MgAuSn4 intermetallic in I4/mcm, tetragonal was studied in ML-DFT (r2SCAN), where its interband ε2 at 3 eV equals 13.9.
YMg4Rh2 intermetallic in P42/mnm, tetragonal was studied in ML-DFT (r2SCAN), where its interband ε2 at 3 eV equals 10.6.
Within ML-DFT (r2SCAN), Sc3Ni2Al3 intermetallic in P-62m, hexagonal is found to have an interband ε2 at 3 eV of 13.2.
Within ML-DFT (r2SCAN), the strontium magnesium germanide SrMg2Ge in P4/nmm, tetragonal is found to have an interband ε2 at 3 eV of 14.7.
Sn2Mg5Al intermetallic in Amm2, orthorhombic was studied in ML-DFT (r2SCAN), where its interband ε2 at 3 eV equals 14.6.
Sr7As3N2 in Cmmm was studied in ML-r2SCAN+rVV10, where its interband ε2 at 3 eV equals 6.00.
Within ML-DFT (r2SCAN), the calcium nickel antimonide Ca4NiSb in Cmcm, orthorhombic is found to have an interband ε2 at 3 eV of 8.8.
Within ML-DFT (r2SCAN), V6MoMn5 in Immm is found to have an interband ε2 at 3 eV of 23.4.